crystal  space group  method  total DOS at the Fermi energy calculated with SOC [per eV per atom]
MnTa3Zr2  P63/mmc, #194  ML-r2SCAN meta-GGA  0.9
Ag3Al6Ga5Zn4  I-4m2, #119  ML-r2SCAN meta-GGA  0.28
Bi2La2PSe2  I4/mmm, #139  ML-r2SCAN+rVV10  0.31
Y5Ta5Si12Sn2  P63mc  ML-r2SCAN meta-GGA  0.31
CdHf2Ni2  P4/mbm, #127  ML-r2SCAN meta-GGA  0.61
BiSbOBr  R-3m  ML-r2SCAN+rVV10  0.053
La5Al5Zn18In3  Imma  ML-r2SCAN meta-GGA  0.32
La4RuSbSn  Cmcm, #63  ML-r2SCAN meta-GGA  0.64